Machine-learning estimates, not calculations

## film of VP(10-10) [P6₃/mmc] on WB(001) [I4₁/amd]
estimated r²SCAN+rVV10 results
interfacial work of separation: 3.87 J m⁻²

## Ta₂O₅(110) covered by Al₃Sc(111)
estimated r²SCAN+rVV10 results
remark: this method failed a lab check: a work of adhesion's change between two substrates
interfacial work of separation: 1.35 J m⁻²

## film of ScB₁₂(111) [Fm-3m] on ScB₂(0001) [P6/mmm]
estimated r²SCAN+rVV10 results
interfacial work of separation: 7.26 J m⁻²

## film of Ag₃Sn(100) [Pmmn] on SrBiO₃(011) [P2₁/c]
estimated r²SCAN+rVV10 results
remark: this method failed a lab check: work of separation
interfacial work of separation: 0.94 J m⁻²

## film of VN(100) [Fm-3m] on Ba₃V₂O₈(0001) [R-3m]
estimated r²SCAN+rVV10 results
remark: this method failed a lab check: work of separation
interfacial work of separation: 0.39 J m⁻²

## film of Ir₃Si₄(100) [Pnma] on Ti₃AlC(100) [Pm-3m]
estimated r²SCAN+rVV10 results
interfacial work of separation: 3.23 J m⁻²

## Zr-terminated SrZrO₃(010) covered by Ag(001)
estimated r²SCAN+rVV10 results
remark: this method failed a lab check: a work of adhesion's change between two substrates
interfacial work of separation: 0.93 J m⁻²

## film of FeNi₃(110) [Pm-3m] on LaLuO₃(100) [Pnma]
estimated r²SCAN+rVV10 results
remark: this method failed a lab check: work of separation
interfacial work of separation: 2.18 J m⁻²